Machine-learned estimates follow: all values approximate what the named method would give, and none is a calculation or measurement. Some random noise has been added.

Our surrogate r²SCAN estimate of the interfacial segregation energy for As on a host lattice site at the interface between amorphous La<sub>2</sub>O<sub>3</sub> and Ge(001) (remark: an idealized interface; a learned potential made the glass) is -0.89 eV.
The surrogate r²SCAN value of the segregation energy (energy change on moving the dopant from inside the semiconductor to its most stable interface site) for interstitial N at the buried interface of ScIr-covered Si(110) (remark: an idealized interface) is -1.48 eV.
The predicted interface segregation energy (referenced to the dopant inside the semiconductor, negative if the best interface site attracts it) for the Cl interstitial at the interface between FeB<sub>4</sub> (relaxed from COD 1512396) and SiGe(001) (remark: an idealized interface), using surrogate r²SCAN, is -2.5 eV.
System: the Ir/Si(110) heterointerface hosting Au at an interstitial site (remark: an idealized interface); functional: surrogate r²SCAN; dopant segregation energy (positive if the dopant prefers the semiconductor interior to every interface site): about -2.7 eV.
Within surrogate r²SCAN, the dopant segregation energy (positive if the dopant prefers the semiconductor interior to every interface site) for interstitial N at the interface of SiGe(001) with an overlayer of VP<sub>4</sub> (remark: an idealized interface) comes to -1.58 eV.
System: the Re/Si(111) interface with Ge on the Si sublattice (remark: an idealized interface); functional: surrogate r²SCAN; interface segregation energy (referenced to the dopant inside the semiconductor, negative if the best interface site attracts it): -0.1 eV.
The predicted interface segregation energy (referenced to the dopant inside the semiconductor, negative if the best interface site attracts it) for a single Ge atom replacing Si at the interface between YZn<sub>3</sub> and Si(110) (remark: an idealized interface), using surrogate r²SCAN, is about -0.3 eV.
